{"compound": "Nb2Ac3N5Te2", "space_group": "I4/mmm", "method": "ML-r²SCAN", "E_coh (SOC) [eV per atom]": 5.85}
{"compound": "Pd5Pt3", "space_group": "R-3m", "method": "ML-r²SCAN", "E_coh (SOC) [eV per atom]": 4.55}
{"compound": "Ta3Ge", "space_group": "P42/n", "method": "ML-r²SCAN", "E_coh (SOC) [eV per atom]": 6.95}
{"compound": "Sb2TeSe2", "space_group": "Cc", "method": "ML-r2SCAN+rVV10", "E_coh (SOC) [eV per atom]": 2.71}
{"compound": "BeMgTeSe", "space_group": "Fdd2", "method": "ML-r2SCAN+rVV10", "E_coh (SOC) [eV per atom]": 3.53}
{"compound": "Na2CaAg2Sb2", "space_group": "R-3m", "method": "ML-r2SCAN+rVV10", "E_coh (SOC) [eV per atom]": 2.86}
{"compound": "KAcMgSe3", "space_group": "Cmcm", "method": "ML-r2SCAN+rVV10", "E_coh (SOC) [eV per atom]": 4.23}
{"compound": "Zn4SnSc2Si", "space_group": "P4/mmm", "method": "ML-r²SCAN", "E_coh (SOC) [eV per atom]": 2.99}
{"compound": "Mo3Nb2Ti", "space_group": "Cmmm", "method": "ML-r²SCAN", "E_coh (SOC) [eV per atom]": 5.79}
{"compound": "Sn3Sr9BaFr2I10", "space_group": "C2/m", "method": "ML-r2SCAN+rVV10", "E_coh (SOC) [eV per atom]": 3.23}
{"compound": "BeGaAsTe", "space_group": "P3m1", "method": "ML-r2SCAN+rVV10", "E_coh (SOC) [eV per atom]": 3.43}
{"compound": "Ta2Rh5", "space_group": "R-3m", "method": "ML-r²SCAN", "E_coh (SOC) [eV per atom]": 6.48}
{"compound": "Y3Ti3RhPt2", "space_group": "P-62m", "method": "ML-r²SCAN", "E_coh (SOC) [eV per atom]": 5.44}
{"compound": "AuAsBi4", "space_group": "C2/m", "method": "ML-r2SCAN+rVV10", "E_coh (SOC) [eV per atom]": 2.46}
{"compound": "InTi6Si", "space_group": "P222", "method": "ML-r²SCAN", "E_coh (SOC) [eV per atom]": 4.66}
{"compound": "AuAg2Co3", "space_group": "P-3m1", "method": "ML-r²SCAN", "E_coh (SOC) [eV per atom]": 3.68}
{"compound": "ordered Hf0.5Zr0.5Be2", "space_group": "Amm2", "method": "ML-r²SCAN", "E_coh (SOC) [eV per atom]": 4.64}
{"compound": "Y4MnSbSe2", "space_group": "P2/m", "method": "ML-r2SCAN+rVV10", "E_coh (SOC) [eV per atom]": 4.97}
{"compound": "K4FrCsAs2", "space_group": "P-6m2", "method": "ML-r2SCAN+rVV10", "E_coh (SOC) [eV per atom]": 1.87}
{"compound": "SnRh6Ta", "space_group": "P4/mmm", "method": "ML-r²SCAN", "E_coh (SOC) [eV per atom]": 5.72}
{"compound": "PtAg4Sb", "space_group": "Pm", "method": "ML-r²SCAN", "E_coh (SOC) [eV per atom]": 3.22}
{"compound": "Cd4BeMg3Se8", "space_group": "Pmc21", "method": "ML-r2SCAN+rVV10", "E_coh (SOC) [eV per atom]": 3.21}
{"compound": "AlBa2LiS4", "space_group": "P21/m", "method": "ML-r2SCAN+rVV10", "E_coh (SOC) [eV per atom]": 4.77}
{"compound": "Mn5FeSi6", "space_group": "Immm", "method": "ML-r²SCAN", "E_coh (SOC) [eV per atom]": 4.36}